| compound | space group | method | formation energy [eV/atom] |
|---|---|---|---|
| tetragonal Mn10CrCo28Cu14Ge8 | I4/mmm, #139 | ML-r2SCAN meta-GGA | -0.08 |